# A fitted model's guesses for materials that may not exist

We ran ML-r2SCAN on V5Ti2Ir [I4/mmm] and found that its intraband plasma frequency is 4.48 eV. We ran ML-r2SCAN on Nb₂RuB₂ [Immm] and found that its intraband plasma frequency is 4.58 eV. When Sr₅YO₆ [C2/m] is calculated with ML-r²SCAN+rVV10, the intraband plasma frequency is 3.00 eV. We ran ML-r2SCAN on Ni2PaGa [Fm-3m] and found that its intraband plasma frequency is 4.12 eV. When Y₉ZnPt₃Rh₅₅ [Pm3̄m] is calculated with ML-r2SCAN, the intraband plasma frequency is 4.31 eV. When Ba2Pd4Zn5 [Fmmm] is calculated with ML-r2SCAN, the intraband plasma frequency is 3.45 eV. We ran ML-r2SCAN on BaMg11Pd [C2/m] and found that its intraband plasma frequency is 4.17 eV. When MgPdCuMn [F-43m] is calculated with ML-r2SCAN, the intraband plasma frequency is 7.08 eV.